formula; theory; remark; Young's modulus [GPa]
amorphous Ni50Ti15B35; ML-r2SCAN; "a learned potential made the glass; the modulus is about 15% above a fully relaxed glass's"; 183
amorphous Sr49Y40O11 (mass density 2.305 g cm⁻³); ML-r2SCAN+rVV10; a learned potential made the glass; 31
amorphous (TiO2)0.889(Ta2O5)0.111; ML-r2SCAN+rVV10; a learned potential made the glass; 115
amorphous (La2O3)0.481(ZrO2)0.356(PbO)0.089(TeO2)0.074; ML-r2SCAN+rVV10; a learned potential made the glass; 82
amorphous Ge18As56S26; ML-r2SCAN+rVV10; a learned potential made the glass; 29
amorphous W36Ga35Zn29 oxide; ML-r2SCAN+rVV10; a learned potential made the glass; 55
amorphous Si37C30O6H27 (mass density 2.652 g cm⁻³); ML-r2SCAN+rVV10; a learned potential made the glass; 215
amorphous Ge10As27Te59Se4; ML-r2SCAN+rVV10; a learned potential made the glass; 19